Estimates from a network trained on simulations:

Co [Fm-3m], Ca as a dilute alloying solute; ML-r2SCAN meta-GGA; enthalpy of solution from the pure element: 2.80 eV
Sc(0001) on PbF2(111) (fluorite structure); ML-r2SCAN+rVV10 with HSE06 band edges; Schottky barrier height for electrons: 1.79 eV
Ni9Cu2Zn [P4/mmm]; ML-r2SCAN meta-GGA; plasma frequency ωp: 5.52 eV
amorphous Sb28Se6S66; ML-r2SCAN+rVV10 (remark: a learned potential made the glass); ρ: 3.67 g/cm³